# Machine-learning estimates (not first-principles results)

Calculations on hexagonal Li4Cu3 (space group P6/mmm) with ML-r2SCAN yield a ħω_p of 6.20 eV. With ML-r2SCAN, we obtain for Pd7Ni5 (space group Cmmm) a ħω_p of 5.57 eV. With ML-r2SCAN, we obtain for orthorhombic NdZr2FeSi6 (space group Cmcm) a ħω_p of 2.59 eV. Calculations on tetragonal SePt5Ga (space group P4/mmm) with ML-r2SCAN yield a ħω_p of 3.44 eV. With ML-r2SCAN, we obtain for tetragonal Sn15Ir4Pd36Se3 (space group P4/mmm) a ħω_p of 2.48 eV. Calculations on tetragonal MnNiP6 (space group P4/mmm) with ML-r2SCAN yield a ħω_p of 2.53 eV. With ML-r2SCAN, we obtain for trigonal Ti2Ga5Cu2Pd2 (space group P3m1) a ħω_p of 3.13 eV. Calculations on cubic VCoIrGa (space group F-43m) with ML-r2SCAN yield a ħω_p of 1.28 eV. Calculations on orthorhombic Ta24W7Mn (space group Fmmm) with ML-r2SCAN yield a ħω_p of 5.45 eV. Calculations on Rh4As2InPb (space group P4/mmm) with ML-r2SCAN yield a ħω_p of 4.36 eV. With ML-r2SCAN, we obtain for Sr4La2Al3Ag8S3 (space group P63/mmc) a ħω_p of 2.60 eV. Calculations on K2La4N (space group I41/amd) with ML-r2SCAN, from the Fermi surface yield a mean plasma frequency of 1.90 eV. Calculations on cubic Te3Br2Cl (space group Fm-3m) with ML-r2SCAN+rVV10, from the Fermi surface yield a mean plasma frequency of 4.52 eV. Calculations on ScMgAgIn (space group F-43m) with ML-r2SCAN yield a ħω_p of 5.02 eV. With ML-r2SCAN, we obtain for rhombohedral Sr2YMg9 (space group R-3m) a ħω_p of 3.81 eV. Calculations on tetragonal MgCr2Ga4 (space group I4/mmm) with ML-r2SCAN yield a ħω_p of 2.50 eV. With ML-r2SCAN, we obtain for orthorhombic Ca12MgZn5 (space group Cmm2) a ħω_p of 2.64 eV. Calculations on orthorhombic BaZn3Al2 (space group Cmmm) with ML-r2SCAN yield a ħω_p of 5.01 eV. With ML-r2SCAN, we obtain for hexagonal Ta3GaC2 (space group P6_3/mmc) a ħω_p of 2.08 eV. With ML-r2SCAN, we obtain for triclinic Hf6InFe8Cu2Ge9 (space group P-1) a r2SCAN plasma frequency of 1.56 eV. With ML-r2SCAN, we obtain for rhombohedral Mo3NiSi4 (space group R3) a ħω_p of 2.27 eV. Calculations on tetragonal Y3Au2Ga (space group P4/mmm) with ML-r2SCAN yield a ħω_p of 4.14 eV. With ML-r2SCAN, we obtain for monoclinic Pt8Cu2Sb (space group C2/m) a ħω_p of 3.24 eV. With ML-r2SCAN, we obtain for hexagonal MgZr6Sn (space group P-6m2) a ħω_p of 2.09 eV.